Machine-learning estimates, not calculations

## ZnTe, Lu substitutional on Zn neighboring H in an interstitial position
surrogate HSE results
association energy for Lu_Zn¹⁺ + Hᵢ¹⁻ -> (Lu_Zn–Hᵢ)⁰ (energy released on pairing): 0.75 eV

## ZrO2 (P21/c), Fe migration by the vacancy mechanism, monoclinic, on Zr's site, paired with a vacancy of Zr, charge 0
ML-r²SCAN results
migration barrier: 2.98 eV

## cubic Y₂O₃, Cd substitutional on Y neighboring Co in an interstitial position
estimated HSE results
association energy for Cd_Y¹⁻ + Coᵢ²⁺ -> (Cd_Y–Coᵢ)¹⁺ (energy released on pairing): 1.19 eV

## AlAs, migration of the C_As–V_As pair, q = -2
surrogate r²SCAN results
migration barrier: 2.72 eV

## monoclinic HfO₂ (P2₁/c, monoclinic), Ta substitutional on Hf neighboring Li in an interstitial position
ML-estimated HSE results
remark: shallow levels aren't counted
charge-state transition level (0/1-) referenced to the VBM: 5.58 eV

## AlN, Ag substitutional on Al neighboring the N self-interstitial
ML-HSE results
association energy for Ag_Al²⁻ + Nᵢ¹⁻ -> (Ag_Al–Nᵢ)³⁻ (energy released on pairing): -0.87 eV

## 4H-SiC (P63mc), Ti on C's site next to interstitial H
ML-predicted HSE results
association energy for Fermi energy at mid-gap (energy released on pairing): 1.19 eV

## GaP (F-43m), Br migration by the interstitial mechanism, zinc-blende, charge +3
ML-r²SCAN results
migration barrier: 1.84 eV

## GaAs (F-43m), Fe migration by the vacancy mechanism, zinc-blende, on Ga's site, paired with a vacancy of Ga, charge -4
ML-predicted r²SCAN results
migration barrier: 1.97 eV

## α-Al₂O₃ (R-3c, rhombohedral), Ge substitutional on Al neighboring a W substitutional on Al
ML-predicted HSE results
remark: shallow levels aren't counted
charge-state transition level (2-/3-) under the CBM: 0.52 eV

## Si₂N₂O (Cmc2₁, orthorhombic), Ag interstitial migration, orthorhombic, q = +2
ML-estimated HSE results
migration barrier: 0.68 eV

## Si, substitutional Zn atom neighboring Mn in an interstitial position
surrogate HSE results
remark: shallow levels aren't counted
charge-state transition level (0/1-) referenced to the VBM: 1.13 eV

## rhombohedral perovskite AlLaO₃, As substitutional on La neighboring a La vacancy
estimated HSE results
association energy for neutral defects (energy released on pairing): 4.75 eV

## HfZrO4 (Pc), interstitial Co next to interstitial Na, an ordered alloy
ML-HSE results
association energy for Coᵢ¹⁺ + Naᵢ¹⁺ -> (Coᵢ–Naᵢ)²⁺ (energy released on pairing): -0.03 eV

## h-BN (P63/mmc), Sn on B's site next to Ti on B's site
ML-predicted HSE results
association energy for Sn_B¹⁻ + Ti_B⁰ -> (Sn_B–Ti_B)¹⁻ (energy released on pairing): 1 eV

## TiO2 (P42/mnm), Mn migration by the vacancy mechanism, rutile, on Ti's site, paired with a vacancy of Ti, charge -1
ML-predicted r²SCAN results
migration barrier: 2 eV